- Mg2SnZrO6 (P21/c): ML-DFT (r2SCAN) static dielectric constant 24.2
- Fe2Ag2Se3SO16 (C2/m): ML-r2SCAN+U and HSE06 static dielectric constant 9.3